compound	symmetry	case	functional	result
hexagonal MgZnAg$_2$O$_7$	P6mm	neutral vacant O site, in the oxygen-rich limit	ML-DFT (PBEsol)	defect formation energy 0.16 eV
LiHgZr2F11	I4/m	-	ML-r2SCAN meta-GGA	static dielectric constant 11.2